Surrogate-model predictions

P2_1/c Pd7Se2(10-1)/P4/nmm Ta2Se(001) stack / ML-estimated r2SCAN+rVV10 / separation work 1.04 J/m²
C2/m TaAs2(10-1) on P-31c Ti3O(0001) / ML-estimated r2SCAN+rVV10 / separation work 3.3 J/m²
Fm-3m Al(110) on P4/nmm BiOBr(001) / ML-estimated r2SCAN+rVV10 (remark: this method failed a lab check: work of separation) / separation work 0.34 J/m²
R-3m HgIn(11-20)/Pm-3m PrMg(100) stack / ML-estimated r2SCAN+rVV10 / separation work 2.2 J/m²
Pnma SrGd2O4(001)/F-43m NdPdBi(110) stack / ML-estimated r2SCAN+rVV10 / separation work 1.17 J/m²
P3_121 bismuth phosphate (0001)/P6_3/mmc CaIn2P2(0001) stack / ML-estimated r2SCAN+rVV10 / separation work 1.36 J/m²
P6_3/mmc lanthanum fluoride selenide (0001)/P-62m CaAgP(10-10) stack / ML-estimated r2SCAN+rVV10 / separation work 1.84 J/m²
Pm-3m YZn(111) on Fm-3m HoTe(100) / ML-estimated r2SCAN+rVV10 / separation work 1.58 J/m²
Tl(0001) on Al2SiO5(001) (andalusite structure) / ML-estimated r2SCAN+rVV10 (remark: this method failed a lab check: a work of adhesion's change between two substrates) / ideal work of separation (W_sep) 0.51 J/m²
P2_13 rhodium silicide (111)/F-43m boron arsenide (111)B stack / ML-estimated r2SCAN+rVV10 (remark: this method failed a lab check: work of separation) / separation work 3.19 J/m²
Fm-3m cobalt disilicide (110)/Pna2_1 cadmium diphosphide (110) stack / ML-estimated r2SCAN+rVV10 (remark: this method failed a lab check: work of separation) / separation work 1.55 J/m²
Fd-3m germanium(111)/P4mm barium titanate (100) stack / ML-estimated r2SCAN+rVV10 / separation work 0.93 J/m²
F-43m CdSe(100) on P42/nmc HgI2(001) / ML-estimated r2SCAN+rVV10 / separation work 0.29 J/m²
P6/mmm ScB2(11-20) on Fddd Sc2S3(001) / ML-estimated r2SCAN+rVV10 (remark: this method failed a lab check: work of separation) / separation work 1.79 J/m²
Fd-3m TiW(100) [bcc (100)]/Pm-3m TmIn3(110) stack / ML-estimated r2SCAN+rVV10 / separation work 2.8 J/m²
Im-3m W(100) on P-3m1 Co2AlSi2(11-20) / ML-estimated r2SCAN+rVV10 / separation work 4.45 J/m²
F-43m aluminum antimonide (111)A/Pnma tin monosulfide (100) stack / ML-estimated r2SCAN+rVV10 / separation work 0.48 J/m²
I4/mcm Ta5Ge3(110)/Fm-3m aluminum(100) stack / ML-estimated r2SCAN+rVV10 / separation work 3.39 J/m²
P6_3/mmc Ta2GaC(0001)/Imma BaAg2(011) stack / ML-estimated r2SCAN+rVV10 / separation work 2.14 J/m²
R32 trinickel diselenide (01-12)/C2/m barium bismuthate (10-1) stack / ML-estimated r2SCAN+rVV10 (remark: this method failed a lab check: work of separation) / separation work 1.2 J/m²
nickel(001) bonded to nickel monosilicide (111) / ML-estimated r2SCAN+rVV10 (remark: this method has passed no lab check, and failed one on pairs that react) / ideal work of separation (W_sep) 4.38 J/m²
I-4 Zr3Te(110) on Pnma LaGaO3(001) / ML-estimated r2SCAN+rVV10 (remark: this method failed a lab check: work of separation) / separation work 3.09 J/m²
Fm-3m lead(100)/Pm-3m MgPd(110) stack / ML-estimated r2SCAN+rVV10 / separation work 1.54 J/m²
P2_13 RuGe(110)/P-4m2 InGaAs2(112) [zincblende (110)] stack / ML-estimated r2SCAN+rVV10 / separation work 1.27 J/m²
P2_1/m Nb2Se3(10-1)/Cmmm Nb5B6(010) stack / ML-estimated r2SCAN+rVV10 / separation work 2.32 J/m²
P6_3/mmc rhenium(0001)/Fm-3m germanium telluride (111) stack / ML-estimated r2SCAN+rVV10 (remark: this method failed a lab check: work of separation) / separation work 2.37 J/m²
Pm-3m LiTl(110)/P4_2/mnm magnesium bismuthate (110) stack / ML-estimated r2SCAN+rVV10 (remark: this method failed a lab check: work of separation) / separation work 3.64 J/m²
Fm-3m iridium(111)/Fm-3m strontium oxide (100) stack / ML-estimated r2SCAN+rVV10 (remark: this method failed a lab check: work of separation) / separation work 1.11 J/m²
Pnnm chromium tetraboride (101)/Fm-3m Co2MnGa(100) stack / ML-estimated r2SCAN+rVV10 / separation work 4.64 J/m²
P6_422 tantalum disilicide (0001)/P6/mmm scandium diboride (10-11) stack / ML-estimated r2SCAN+rVV10 / separation work 3.4 J/m²
Cmcm Pd3Te2(021)/Cmmm BiTi8O7(010) stack / ML-estimated r2SCAN+rVV10 / separation work 1.85 J/m²
I4/mmm Sr3Ti2O7(001) on Pnma InSbS3(001) / ML-estimated r2SCAN+rVV10 / separation work 0.43 J/m²